Estimates, from a fitted model

# ML-estimated Debye temperature [K]; ML-estimated volume per atom [Å³ per atom]; ML-estimated formation enthalpy [eV per atom]; ML-estimated thermal conductivity k [W/mK]
V3Ca3Kr 250, 25.7, -0.09, 5.3
Pr0.27Gd0.73 170, 33.4, -0.09, 6.6
CeGa₃Au (space group Cmcm, #63) 260, 20.0, -0.62, 20
MgAuGe 250, 18.66, -0.34, 45
Nb0.73Mo0.27C2 840, 9.79, -0.30, 32
Ge7Zr3 420, 17.95, -0.64, 17
Pb₂FePdO₆ 300, 12.42, -1.10, 3.4
Al2Mo3S 380, 15.09, -0.41, 4.9
NaGaSe₂ (space group Pna2₁, #33) 190, 25.6, -1.02, 2.0
NbNiTi 350, 15.19, -0.26, 12
FeAgSb₂ 230, 20.5, -0.01, 9
ZrBe2 550, 13.28, -0.28, 38
F2 160, 15.15, -0.22, 2.3
Mn₂.₆₃₃₄Li₀.₀₂₆₆Rh₅B₂ 350, 12.22, -0.42, 14
Re₂Si₈Ir₄ 360, 13.97, -0.54, 16
Dy2PdO12 290, 14.18, -1.35, 2.6
Cd0.986Te0.755Ge0.013P0.2461 170, 30.8, -0.41, 1.7
HfGePd 340, 16.68, -0.88, 4.6
CuTe0.07Rh2Se3.93 200, 19.22, -0.45, 2.0
N₃NbTaZr 590, 11.06, -1.48, 21
BaRb₂SnS₄ 180, 30.8, -1.45, 0.9
Ba₂Mn₄Sb₅In 210, 28.5, -0.56, 1.5
Al₄CoFeNiV 520, 12.83, -0.46, 16
V7Cr0.95Mn0.05 (space group I4/mmm) 410, 13.53, -0.03, 28
CaTa₁₂Nb₃NiC₁₄ 490, 11.92, -0.65, 17
Fe0.9Ni0.1 420, 11.92, -0.01, 54
NdGa₀.₄₅Al₀.₅₅Si 410, 21.2, -0.72, 3.1
GdCoSi₃ 430, 15.89, -0.65, 18
ZnSe₀.₇₇S₀.₂₃ 280, 22.0, -0.91, 6.6
Fe₆Sr 330, 15.04, 0.07, 15
Tm₃Ru 180, 24.8, -0.39, 4.4
SrGa₀.₇₇Al₀.₂₃Ge 270, 24.9, -0.55, 11